# ML estimates for real and hypothetical materials (not calculations)

monoclinic Sr2LaNi20Pt (Cm, monoclinic) was studied in ML-r2SCAN, where its interband ε2 (3 eV) equals 11.6.

orthorhombic RbSrI3 (Cmcm, orthorhombic) was studied in ML-r2SCAN + spin-orbit coupling, where its valence spin splitting equals 0.00 meV.